Calculated results with some random noise added

crystal	case	method	remark	fixed-charge binding energy (q = +2) [eV]
monoclinic HfO2	In on Hf's site next to Mg on Hf's site	approximate HSE06	the host may rearrange around In_Hf–Mg_Hf(+2); the host may rearrange around In_Hf(+1); the host may rearrange around Mg_Hf(+1)	0.78